Machine-learning estimates, not calculations

ML-predicted HSE06 run on rutile TiO2, interstitially diffusing Fe in the 0 charge state finished: hopping barrier for long-range diffusion = 0.74 eV
surrogate r2SCAN run on ZrO2, W_i in charge state +3, tetragonal finished: energy barrier for diffusion (excluding formation) = 2.33 eV
estimated HSE06 run on rock-salt MgO, vacancy-mediated P_Mg (V_Mg partner) in the -1 charge state finished: kinetic barrier to long-range diffusion = 2.66 eV
estimated HSE06 run on C, interstitial Ru with charge +1, diamond-cubic finished: activation energy for migration = 2.65 eV